Neural-network predictions:

Q: What does ML-r2SCAN with HSE06 band edges give for Pt2Te3 on O-terminated diamond (111) (remark: this method failed a lab check)?
A: The electron barrier height is 3.7 eV.

Q: What does ML-r2SCAN with HSE06 band edges give for PdAs2 on ZnO (0001) (remark: this method failed a lab check)?
A: The electron barrier height is -0.2 eV.